ordered CuFeTe0.5Se1.5 (No. 5) was studied in ML-r²SCAN, where its maximum TSM electromechanical coupling k² equals 0.1 %.
SrI2-type CaCl2 was studied in ML-r²SCAN shifted to the HSE06 gap, where its refractive index n (λ → ∞) equals 1.71.
Within ML-r²SCAN, Rh5Sc6Y (No. 71) is found to have a bulk modulus of 115 GPa.
CuIP (No. 166) was studied in ML-r²SCAN+rVV10 shifted to the HSE06 gap, where its predicted absorption onset relative to the band gap equals 0.388 eV.